Approximate values from a learned model for possibly hypothetical materials

Formula; Functional; Remark; E_c − E_F at the interface [eV]
Pd(111)/1L-Bi₂Te₃ junction; ML-r2SCAN+rVV10 with HSE06 band edges; this method failed a lab check; -0.41
monolayer TiS3 on Cu(110); ML-r2SCAN+rVV10 with HSE06 band edges; this method failed a lab check; 0.20
monolayer ZrS3 on Rh(100); ML-r2SCAN+rVV10 with HSE06 band edges; this method failed a lab check; 0.31
monolayer WSSe (Se side down) on Fe(110); ML-r2SCAN+rVV10 with HSE06 band edges; this method failed a lab check; 0.94
W(111)/1L-SnSe junction; ML-r2SCAN+rVV10 with HSE06 band edges; this method failed a lab check; 0.72
Sc(0001)/1L-HfSe₂ junction; ML-r2SCAN+rVV10 with HSE06 band edges; this method failed a lab check; 0.16
Ru(10-10)/1L-GaTe junction; ML-r2SCAN+rVV10 with HSE06 band edges; this method failed a lab check; 0.83
Ru(0001)/1L-h-BN junction; ML-r2SCAN+rVV10 with HSE06 band edges; this method failed a lab check; 2.88
HfTe₂/1L-HfSe₂ junction; ML-r2SCAN+rVV10 with HSE06 band edges; this method failed a lab check; 0.26
monolayer ZrS3 on In(101); ML-r2SCAN+rVV10 with HSE06 band edges; this method failed a lab check; 0.04
monolayer WSSe (S side down) on Y(10-10); ML-r2SCAN+rVV10 with HSE06 band edges; this method failed a lab check; 0.76
HfTe₂/1L-WSSe (S side down) junction; ML-r2SCAN+rVV10 with HSE06 band edges; this method failed a lab check; 0.84
Ti₂CCl₂/1L-MoSe₂ junction; ML-r2SCAN+rVV10 with HSE06 band edges; this method failed a lab check; 0.92
Cr(110)/1L-HfSe₂ junction; ML-r2SCAN+rVV10 with HSE06 band edges; this method failed a lab check; 0.30
W(110)/1L-Sb₂Te₃ junction; ML-r2SCAN+rVV10 with HSE06 band edges; this method failed a lab check; -0.18
Fe(110)/1L-MoSi₂N₄ junction; ML-r2SCAN+rVV10 with HSE06 band edges; this method failed a lab check; 0.33